Estimates, from a fitted model

Columns: ML-estimated shear modulus [GPa]; ML-estimated enthalpy of formation [eV/atom]; ML-estimated hardness [GPa]; ML-estimated volume per atom [Å³]
NiAs6Ru (Im-3, no. 204), 63 -0.26 6.8 18.02
RuZn2, 64 -0.16 3.8 13.85
Mn0.62Fe2.38Sn, 52 -0.06 4.2 14.19
Ti6RhSiC4, 127 -0.93 7.4 11.87
SrLiF3, 47.1 -3.83 1.5 11.68
Nb2P0.6As0.4C, 136 -0.81 6.7 13.67
CuBi0.8Sb0.2S2, 24.4 -0.35 2.0 21.5
BaSm2Al2O7, 99 -3.63 11 12.22
GaPr3O6, 54 -3.38 8 15.12
SrNiSe2, 22.7 -1.21 2.2 22.6
Co0.97Rh0.03, 80 -0.01 1.6 11.18
ZnCrPd2Sb2, 35.7 -0.39 4.1 18.70
LaAl0.59Ni4.41, 57 -0.35 5.8 14.68
HfSi0.0967C0.8703, 171 -1.07 20 13.18
K3SmP2O8, 30.3 -2.93 3.2 14.70
Nd4Hf4N2O17, 67 -3.27 7.9 13.25
K2Nd3SbO8, 48.8 -2.92 5.2 15.68
F7MoRb3, 12.9 -2.90 2.0 18.52
Yb3AsCl2O6, 44.8 -2.93 5.8 14.67
Os2.74Mn0.26Sn0.75Sb0.25, 98 0.10 7.8 15.88
Ca2Gd2Ga2CuO9, 58 -2.85 7.1 12.43
Gd2Ti2S7, 38.7 -1.85 3.2 20.1
Ga0.8Co6.2568Rh0.0632W0.88, 93 -0.06 4.9 11.65
P6Pt7, 48.9 -0.53 7.7 15.89
BaCo5, 34.1 0.07 2.6 15.88
InCMo, 87 0.04 7.0 14.79
Ta0.6Nb0.4C0.99, 213 -0.75 16 10.98
AuI3, 6.9 -0.06 0.69 37.5
Sc2H0.15O2.85 (R-3c, no. 167), 85 -3.83 12 11.63
NiIrSe3, 37.4 -0.36 3.6 17.75
Mn0.976Fe0.011Sr0.003Mg0.001CO3, 47.2 -1.84 2.4 10.30
Sr2AlCo9, 41.6 -0.03 4.3 15.14